Estimates from a network trained on simulations for materials that may not exist (not calculations):

Crystal, Method, Remark, Result
AlAs/In₀.₂₅Al₀.₇₅As₀.₈₇₅Sb₀.₁₂₅ heterojunction on a (001) InP substrate, ML-HSE06 + SOC, this method failed a lab check, band offset CBM(In₀.₂₅Al₀.₇₅As₀.₈₇₅Sb₀.₁₂₅) − CBM(AlAs) 0.2 eV
Si₁₋ₓGeₓ (x = 0.25)/Si₁₋ₓGeₓ (x = 0.34375) heterojunction on a (001) Si₀.₅Ge₀.₅ substrate, ML-HSE06 + SOC, this method failed a lab check, band offset CBM(Si₀.₆₅₆₂₅Ge₀.₃₄₃₇₅) − CBM(Si₀.₇₅Ge₀.₂₅) 0.1 eV
ZnₓMg₁₋ₓTe (x = 0.75)/ZnTe heterojunction on a (001) ZnTe substrate, ML-HSE06 + SOC, this method failed a lab check, band offset CBM(ZnTe) − CBM(Zn₀.₇₅Mg₀.₂₅Te) 0.0 eV
In0.125Al0.875As/Ge on GaAs(110), ML-HSE06 + SOC, this method failed a lab check, band offset CBM(Ge) − CBM(In₀.₁₂₅Al₀.₈₇₅As) 0.0 eV
Ge₁₋ₓSnₓ (x = 0.125)/ZnₓMg₁₋ₓSe (x = 0.8125) heterojunction on a (001) Ge₀.₉Sn₀.₁ substrate, ML-HSE06 + SOC, this method failed a lab check, band offset CBM(Zn₀.₈₁₂₅Mg₀.₁₈₇₅Se) − CBM(Ge₀.₈₇₅Sn₀.₁₂₅) 0.3 eV
In0.375Al0.625As0.875P0.125/Al0.375Ga0.625As0.6875Sb0.3125 on GaAs(110), ML-HSE06 + SOC, this method failed a lab check, band offset CBM(Al₀.₃₇₅Ga₀.₆₂₅As₀.₆₈₇₅Sb₀.₃₁₂₅) − CBM(In₀.₃₇₅Al₀.₆₂₅As₀.₈₇₅P₀.₁₂₅) 0.1 eV
In0.3125Ga0.6875As/In0.5Al0.5As on InP(001), ML-HSE06 + SOC, this method failed a lab check, band offset CBM(In₀.₅Al₀.₅As) − CBM(In₀.₃₁₂₅Ga₀.₆₈₇₅As) 0.5 eV
In0.75Al0.25As/ZnTe on GaSb(001), ML-HSE06 + SOC, this method failed a lab check, band offset CBM(ZnTe) − CBM(In₀.₇₅Al₀.₂₅As) 1.2 eV